Properties predicted by machine learning:

Te (P3$_1$21, #152), $\mathrm{H_{i}}$ defect | an ML model of the study of a defect (r²SCAN+rVV10, against HSE06's band edges) (remark: further charges may be stable) | defect's formation energy in mid-gap, under the growth that favours it: 1.7 eV